Surrogate-model predictions

cubic YNiBi(100)/B1 NaI(100) by ML-predicted r2SCAN+rVV10 => work of separation 0.88 J/m²
hexagonal Ti(10-11)/monoclinic ZnV2O6(10-1) by ML-predicted r2SCAN+rVV10 (remark: this method failed a lab check: work of separation) => work of separation 5.2 J/m²